# Surrogate-model predictions for known or invented materials (not first-principles results)

[ML-r2SCAN meta-GGA] Sc₃Nb₁₂VC₁₂ (C2): predicted energy band gap = 0.00 eV